These calculated values have been blurred a little, so none is exact

At the approximate HSE06 level, a single Zr atom replacing Al next to C at a site normally held by N in 2H-AlN shows a charge-conserving binding energy for C_N(+1) + Zr_Al(+1) + h⁺ → C_N–Zr_Al(+3) of -0.23 eV.